Estimates, from a fitted model

# ML-estimated Debye temperature Θ_D [K]; ML-estimated hardness [HV]
DyNi2Sn: 291 438
Lu0.51Sc0.49CoSi: 411 990
Pr0.8Tm0.2: 156 56
Se2Cu0.21Bi0.79C: 166 151
K0.94Cs0.06I (Fm-3m): 125 8.9
Ca5In4P6: 318 427
Sr0.42Ni4Sb6.1Si5.9: 332 726
Na2MnFeO4: 509 530